Estimates, from a fitted model

ML-estimated melting point [K]
Tb26In9N8 2022
Yb8O3 1507
Pt0.6Pd0.4 1860
LaS0.9148B0.0481 2350
KNbCSe 1553
cesium selenide 919
Li3BiCl6 669
CuBi2S3I 937
Ti2Tl2Sb4Se15 848
RbBaCl3 1037
Eu2Dy4S2O7 2183
Eu2Dy3Si5 1869
Gd26Mg9Ru8 1099
LuSbAu 1584
Nd2Ti4O11 1979
CsNaO 884
Sm0.88Y0.12S 2284
VInRh2 1651
MnTl4Br6 659
Rb3GdCl6 1025
K9AgBi2Te8 972
HfSbBr 1329
P63/mmc PtTc2 2212
SiCaS3 1250